Estimates for ideal, clean interfaces

SrMg(110) [Pm-3m] with a ThGe(100) [Fm-3m] overlayer was studied in ML-r2SCAN+rVV10, where its work of separation equals 1.36 J/m². Al2O3(0001) [R-3c] with a ScNi2(111) [Fd-3m] overlayer was studied in ML-r2SCAN+rVV10 (remark: this method failed a lab check: work of separation), where its work of separation equals 3.33 J/m².